Formula & Theory & Remark & E [GPa] \\
\hline
non-crystalline Al₀.₆₁Ba₀.₃₄Si₀.₀₅O₁.₁₄N₀.₁₄ & ML-r2SCAN+rVV10 & a learned potential made the glass & 78 \\
amorphous P94Ti6 oxide & ML-r2SCAN+rVV10 & a learned potential made the glass & 58 \\
amorphous Si38Te45Se17 & ML-r2SCAN+rVV10 & a learned potential made the glass & 18.1 \\
non-crystalline SiO₂–La₂O₃ (94.7 mol% SiO₂, 5.3 mol% La₂O₃) & ML-r2SCAN+rVV10 & a learned potential made the glass & 65 \\
non-crystalline WO₃–Al₂O₃–Ta₂O₅ (87.6 mol% WO₃, 6.7 mol% Al₂O₃, 5.6 mol% Ta₂O₅) & ML-r2SCAN+rVV10 & a learned potential made the glass & 40.7 \\
non-crystalline Hf₀.₇₁Si₀.₂₃Zr₀.₀₆O₁.₈₃N₀.₁₂ & ML-r2SCAN+rVV10 & a learned potential made the glass & 131 \\
a-Nb₆₅Zn₁₈B₁₇ (at.%) & ML-r²SCAN & a learned potential made the glass; the modulus is about 15% above a fully relaxed glass's & 145 \\
amorphous Mo54K46 oxide & ML-r2SCAN+rVV10 & a learned potential made the glass & 27.8 \\
amorphous Zr61Bi21Co18 & ML-r²SCAN & a learned potential made the glass; the modulus is about 15% above a fully relaxed glass's & 72 \\
non-crystalline ZrO₂–TeO₂ (65 mol% ZrO₂, 35 mol% TeO₂) & ML-r2SCAN+rVV10 & a learned potential made the glass & 86 \\
non-crystalline B₆₃Se₉O₅H₂₃ (at.%, mass density 2.177 g cm⁻³) & ML-r2SCAN+rVV10 & a learned potential made the glass & 186 \\
non-crystalline Si₈₈O₉H₃ (at.%, mass density 2.381 g cm⁻³) & ML-r2SCAN+rVV10 & a learned potential made the glass & 113 \\
a-W₆₄Co₂₉Ta₇ (at.%) & ML-r²SCAN & a learned potential made the glass; the modulus is about 15% above a fully relaxed glass's & 206 \\
non-crystalline Y₀.₈₈Zr₀.₁₂O₀.₅₅N₀.₆₇ & ML-r2SCAN+rVV10 & a learned potential made the glass & 107 \\
non-crystalline Ga₂₄B₇₆ (at.%, mass density 2.080 g cm⁻³) & ML-r2SCAN+rVV10 & a learned potential made the glass & 178 \\
amorphous La80Si20 oxynitride with 44% N & ML-r2SCAN+rVV10 & a learned potential made the glass & 80 \\